Ca2N on CdSe(0001) was studied in ML-r²SCAN with HSE06 band edges (remark: this method failed a lab check), where its Schottky barrier to the conduction band equals -0.5 eV.
Within ML-r²SCAN, CsNb(AsO4)2 (C2/m) is found to have an electronic dielectric constant of 3.1.
PdPt5Te12 (C2/m) was studied in ML-r²SCAN+rVV10, where its ħω_p equals 2.6 eV.
ZrAgAu2 (Pmmn) was studied in ML-r²SCAN, where its ħω_p equals 4.5 eV.
SnSe(100) [Pnma] on a ScAlN2(010) [wurtzite (10-10)] substrate, lattice match 3 was studied in ML-r²SCAN+rVV10 with HSE06 band edges, where its VBO (film − the substrate) equals 1.4 eV.
Ni(111)/Li2O(110) was studied in ML-r²SCAN+rVV10 (remark: this method failed a lab check), where its W_sep equals 1.3 J/m2.
a-Te0.57Si0.43 was studied in ML-r²SCAN+rVV10 (remark: a learned potential made the glass), where its formation energy equals 0.0 eV atom⁻¹.
a-Y0.63Zn0.26Ga0.11O1.37 was studied in ML-r²SCAN+rVV10 (remark: a learned potential made the glass), where its formation energy equals -3.1 eV atom⁻¹.